Approximate values from a learned model (not simulated directly)

We ran ML-r²SCAN on Ba14VNiPt5Au6 [P4/mmm] and found that its rigidity modulus is 15.1 GPa. We ran ML-r2SCAN+rVV10 on a RbDyS₂ (0001) [R3̄m]/Ir (111) [Fm3̄m] stack (remark: this method failed a lab check) and found that its interfacial work of separation is 0.56 J/m².